Machine-learning estimates, not calculations

Q: What does surrogate r²SCAN+rVV10 give for P-62m Pd2Si(11-21) on P63/mmc Hf(0001)?
A: The separation work is 4.01 J/m2.

Task: estimate the surrogate r²SCAN+rVV10 result for R-3 CaSnO3(0001) covered by P63/mmc MoS2(0001).
Answer: separation work 0.45 J/m2